Estimates from a network trained on simulations (not calculations).

Compound & Method & Remark & Valence band offset of La0.5Y0.5Al0.5In0.5O3 with respect to PbTiO3 [eV] \\
\hline
La0.5Y0.5Al0.5In0.5O3/PbTiO3, (001) orientation, at the in-plane lattice constant of NdGaO3 & an ML model of a dielectric-dependent hybrid + spin-orbit coupling & this method failed a lab check & -1.45 \\